1. KCuPdS5 in P21/m: ML-r2SCAN meta-GGA r²SCAN bandgap excluding SOC 1.10 eV
2. ordered Hf2CSe0.5S0.5 in P-6m2: ML-r2SCAN meta-GGA mean sound speed 3.67 km/s
3. CuPdCa in Imma: ML-r2SCAN meta-GGA elastic stiffness constant C12 55 GPa
4. ordered InTe0.5Se0.5 in P-6m2, Se-site vacancy: ML-HSE06 hybrid DFT (remark: further charges may be stable) trap depth E_c − E_t (-/0) 0.03 eV
5. MoGa6S12 in R-3: ML-r2SCAN meta-GGA Fröhlich coupling constant α for holes 1.65
6. ordered NbMg1.5Zn0.5Rh2 in P-4m2: ML-r2SCAN meta-GGA abs. cross section per particle volume (small sphere in water, 700–1350 nm) 4.39 μm²/μm³
7. TiLi2Cs2Te4 in P42/mcm: ML-HSE06 hybrid DFT predicted E_g (direct) 2.09 eV
8. FeCoMg14O16(010) surface in Pmmm: ML-r2SCAN+U energy of occupied surface states above the valence band maximum 0.249 eV
9. tetragonal SnO (001) on a rhombohedral Ca2AsI (0001) substrate: ML-r2SCAN+rVV10 with HSE06 band edges ΔE_c (SnO relative to Ca2AsI) -1.06 eV
10. Ir4Rh4Co in I4/mmm: ML-r2SCAN meta-GGA elastic stiffness constant C33 481 GPa
11. monoclinic La2SiO5 (010) on a tetragonal BaMoO4 (112) substrate: ML-r2SCAN+rVV10 with HSE06 band edges ΔE_c (La2SiO5 relative to BaMoO4) 1.79 eV
12. Cr2FeY3O12 in C2/c: ML-r2SCAN+U shifted to the HSE06 gap n(0) 2.23
13. CaPdSi in Pmc21: ML-r2SCAN meta-GGA elastic stiffness constant C33 135 GPa
14. SbSe2F in Cc, at T = 300 K: ML-r2SCAN meta-GGA phonon thermal diffusivity 0.88 mm²/s
15. ordered Ga0.5In0.5MgS2 in Pmn21: ML-HSEsol predicted SOC-corrected band gap 2.90 eV
16. Sb2SeS2 in C2/m, neutral S-site vacancy, S-rich limit: ML-r2SCAN+rVV10 Δμ_tot 0.00 μB
17. Pt7AgCu4 in P-1: ML-r2SCAN meta-GGA product of resistivity and mean free path 12.9 ×10⁻¹⁶ Ω m²
18. C15H18N2O2S in P-1: ML-r2SCAN+rVV10 cohesive energy per atom 4.79 eV/atom
19. ZrAu4Sr5 in P4/mmm: ML-r2SCAN meta-GGA density of states at the Fermi level with spin-orbit coupling 0.72 per eV per atom
20. Ga2V2AlMg3Sr4O15 in P21/c: ML-r2SCAN+U average phonon frequency 355 cm-1
21. Mg4PdIn3 in P4/mmm: ML-r2SCAN meta-GGA mean sound speed 2.05 km/s
22. Ga2Ag5Mg in I4/mmm: ML-r2SCAN meta-GGA maximum ρλ over the transport axes 11.2 ×10⁻¹⁶ Ω m²
23. Re3Hf4Y2N9 in P31m: ML-r2SCAN meta-GGA min(E_non-FM) − E_FM 0 meV per magnetic atom
24. Au8Mn4Y in I4/mmm: ML-r2SCAN meta-GGA elastic stiffness constant C66 35.0 GPa